# Properties predicted by machine learning for materials that may not exist (not calculations)

We ran ML-PBEsol + SOC on Ti2V2W3 (R-3m) and found that its bulk resistivity at room temperature is 43.2 μΩ-cm. We ran ML-r2SCAN with HSE06's shift on amorphous LaGaOx (La:Ga = 51:49) (remark: a learned potential made the glass; this method failed a lab check) and found that its estimated E_Tauc is 4.66 eV.